A fitted model's guesses for possibly hypothetical materials (not simulated directly)

triclinic Zn2SrBa2O5 (space group P-1), T/K = 300 by ML-r2SCAN => isotope-pure lattice thermal conductivity (LTC) 2.1 W/mK
LiLaW2O8 (space group P2/c), at 300 K by ML-r2SCAN => isotope-pure lattice thermal conductivity (LTC) 1.6 W/mK
CsCuSiS3 (space group C2/m), at 300 K by ML-r2SCAN => isotope-pure lattice thermal conductivity (LTC) 0.8 W/mK
monoclinic ZrLi2O3 (space group C2/c), T/K = 300 by ML-r2SCAN => isotope-pure lattice thermal conductivity (LTC) 2.3 W/mK
monoclinic Al2BaO4 (space group P21/c), T/K = 300 by ML-r2SCAN => isotope-pure lattice thermal conductivity (LTC) 2.0 W/mK
TaTl3In5AgTe12 (space group Pc), at 300 K by ML-r²SCAN+rVV10 => isotope-pure lattice thermal conductivity (LTC) 0.24 W/mK
tetragonal K6Ca4Cu3P4W6O38 (space group P-42m), T/K = 300 by ML-r2SCAN => isotope-pure lattice thermal conductivity (LTC) 1.1 W/mK
tetragonal Al3MgSiN5 (space group I-42m) by ML-r2SCAN => isotropic average of the lattice thermal conductivity tensor at 300 K without isotopic disorder (phonon Boltzmann equation, r2SCAN meta-GGA) 126 W/mK
orthorhombic AgLaO3 (space group Pbcm), T/K = 300 by ML-r2SCAN => isotope-pure lattice thermal conductivity (LTC) 8 W/mK
tetragonal ZnCdGe2P4 (space group I-4), T/K = 300 by ML-r2SCAN => isotope-pure lattice thermal conductivity (LTC) 20 W/mK
triclinic ScPtF6 (space group P-1), T/K = 300 by ML-r2SCAN => isotope-pure lattice thermal conductivity (LTC) 4 W/mK
rhombohedral Sn3Cu3Ba6SbP16 (space group R3c), temperature: 300 by ML-r2SCAN => isotropic average of the lattice thermal conductivity tensor at 300 K without isotopic disorder (phonon Boltzmann equation, r2SCAN meta-GGA) 1.1 W/mK